Fm-3m RbF(100) on Fm-3m Rb2TeCl6(111), fit 2 was studied in ML-r2SCAN+rVV10 (remark: this method failed a lab check), where its work of separation equals 0.2 J/m².
Pnma Pt2Ge3(100) on Pm-3m SrMg(100) was studied in ML-r2SCAN+rVV10 (remark: this method failed a lab check), where its work of separation equals 2.7 J/m².
Within ML-r2SCAN+rVV10, orthorhombic YF$_3$(101)/cubic LaTe(100) (remark: this method failed a lab check) is found to have a work of separation of 0.8 J/m².
Within ML-r2SCAN+rVV10, tetragonal AlInP$_2$(100) [zincblende (110)]/cubic SrZrO$_3$(100) (remark: this method failed a lab check) is found to have a work of separation of 1.3 J/m².
Within ML-r2SCAN+rVV10, hexagonal Ru(10$\bar{1}$1)/pyrochlore Bi$_2$Ir$_2$O$_7$(111) (remark: this method failed a lab check) is found to have a work of separation of 3.0 J/m².
cubic BaSnO$_3$(110)/cubic GaP(111)B, fit 2 was studied in ML-r2SCAN+rVV10 (remark: this method failed a lab check), where its work of separation equals 1.4 J/m².
I41/a BaWO4(001) on Pnma YScO3(001), fit 2 was studied in ML-r2SCAN+rVV10 (remark: this method failed a lab check), where its work of separation equals 1.3 J/m².
Pm-3m VIr3(110) on P213 CoSi(110) was studied in ML-r2SCAN+rVV10 (remark: this method failed a lab check), where its work of separation equals 4.9 J/m².
H-phase Ti$_2$AlN(0001)/cubic NbC(100) was studied in ML-r2SCAN+rVV10 (remark: this method failed a lab check), where its work of separation equals 4.1 J/m².
orthorhombic Ag$_2$O$_3$(010)/trigonal ZrSe$_2$(0001) was studied in ML-r2SCAN+rVV10 (remark: this method failed a lab check), where its work of separation equals 0.9 J/m².
Within ML-r2SCAN+rVV10, antifluorite Na$_2$O(111)/cubic CuI(111)A, fit 2 (remark: this method failed a lab check) is found to have a work of separation of 0.6 J/m².
Within ML-r2SCAN+rVV10, Pnma LaCrO3(110) on P42/mnm MgF2(101) (remark: this method failed a lab check) is found to have a work of separation of 1.4 J/m².